Estimates for ideal, clean interfaces

ML-predicted r2SCAN+rVV10 run on cubic Pt(100) deposited on monoclinic NbSb2(10-1) finished: interfacial work of separation = 3.03 J m-2
ML-predicted r2SCAN+rVV10 run on cubic ScPt(111) deposited on hexagonal Hf5Si3(0001) finished: interfacial work of separation = 4.32 J m-2